Mg5Te18Zn10 (space group C2/m) by ML-r2SCAN+rVV10 => K0 37.2 GPa
BBaF2InO3 (space group P-62c), at 300 K by ML-r2SCAN meta-GGA => κL (isotopically pure) 1.42 W/(m K)
Ca5Sb6Sn2 (space group Pbam), As at the Sb position (As(Sb)), in the growth that favours it most by ML-r2SCAN+rVV10 with HSE06 band edges (remark: further charges may be stable) => formation energy (EF = Eg/2) 0.02 eV
YGe/β-Ga2O3(100) by ML-r2SCAN meta-GGA => interfacial energy per unit area (γ_int) -4.21 J/m²
Bi2Te3 (space group R-3m), neutral Te vacancy (V(Te)), Te-rich by ML-r2SCAN+rVV10 => formation energy E_f 1.84 eV
Y4Au2O (space group P4/mmm), (102) surface by ML-RPBE => E_ads(S) from RPBE -3.45 eV
Cr(110) on HfGeO4(001) (scheelite structure) by ML-r2SCAN+rVV10 (remark: this method failed a lab check) => work of separation W_sep 2.31 J/m²
La3AgGeTe7 (space group P63), temperature: 300 by ML-r2SCAN meta-GGA => mean κ_lat at 300 K with no phonon–isotope scattering (r2SCAN phonon BTE) 1.01 W/(m K)
LaO4Sb (space group P21/c), Li in an interstitial position (Li(i)), in the growth that favours it most by ML-r2SCAN with HSE06 band edges (remark: further charges may be stable) => formation energy (EF = Eg/2) 0.14 eV
Sc4PTeSe2 (space group Imma) by ML-r2SCAN+rVV10 => plasma frequency ωp 3.29 eV
Cu3Si5Sr4 (10-10) (space group P63/mmc) by ML-r2SCAN meta-GGA => E_vac − EF 2.88 eV
Br8GeLa15Ra5Si9 (space group Pm) by ML-HSE06 hybrid DFT => estimated Eg 0.00 eV
F3Sb (space group I4/mmm) by ML-r2SCAN+rVV10 (remark: without LO-TO splitting) => highest phonon wavenumber at q = 0 (without LO–TO splitting) 498 cm-1
Ca3BePb4S8 (space group I41/amd) by ML-r2SCAN meta-GGA => modulus of rigidity (G) 29.9 GPa
La3CoSi3 (space group Cmcm), (011) surface by ML-r2SCAN meta-GGA => E_vac − EF 2.50 eV
Sb (space group C2/m), dilute Ba solute by ML-r2SCAN+rVV10 => solution energy E_sol (elemental solute reference) -1.61 eV
Cs6Ge25Ir2 (space group P-3m1) by ML-PBEsol + SOC => resistivity ρ at 300 K 91 uOhm cm
interface between largely disordered Al3Be and amorphous HfO2, with 4.5 O/nm² at the interface by ML-r2SCAN meta-GGA (remark: a learned potential made the glass) => unrelaxed W_sep 3.33 J/m²
interface between crystalline NbC and amorphous HfSiO4 by ML-r2SCAN meta-GGA (remark: a learned potential made the glass) => unrelaxed W_sep 1.08 J/m²
Ba2Cu2S7TlY (space group P21/c) by ML-r2SCAN meta-GGA => me* 1.27 m₀
Sc5Sn2 (31-1) (space group C2/m) by ML-r2SCAN meta-GGA => E_vac − EF 3.68 eV
CF6Zn2 (space group R3) by ML-r2SCAN+U and HSE06 => high-frequency relative permittivity 2.09
amorphous SiO2/HfO2 with an oxide layer of 75% Sc and 25% B by ML-r2SCAN meta-GGA (remark: a learned potential made the glass; this method failed a lab check; the HfO2 is largely crystalline) => Vth shift -0.127 V
FeHfIr (001) (space group Pnma) by ML-r2SCAN meta-GGA => E_vac − EF 4.09 eV
K2MgO2 (space group Ibam) by ML-r2SCAN meta-GGA => K0 48.4 GPa
GaAs0.8125P0.1875/In0.125Ga0.875As0.875P0.125 heterojunction, strained to GaP (001) by ML-HSE06 + SOC (remark: this method failed a lab check) => VBO (GaAs0.8125P0.1875 − In0.125Ga0.875As0.875P0.125) -0.11 eV
K3Sc3PoSe5 (space group P21/m), (001) surface by ML-r2SCAN meta-GGA => ionization potential (IP) 1.78 eV
Al3Be2Ni3P (space group P6/mmm) by ML-r2SCAN meta-GGA => modulus of rigidity (G) 74 GPa
amorphous In79Na12Ga9 oxide by ML-r2SCAN+rVV10 (remark: a learned potential made the glass) => mass density 6.39 g/cm³
P2Pb2S6 (100) (space group P21/c) by ML-r2SCAN+rVV10 => surface energy per unit area 0.30 J/m²
CaO12Pb2Sr7 (space group R32) by ML-r2SCAN meta-GGA => static dielectric constant ε0 14.9
P42/mnm SnO2(110)/P4mm BaTiO3(100) stack by ML-r2SCAN+rVV10 with HSE06 band edges => VBO (SnO2 − BaTiO3) -0.70 eV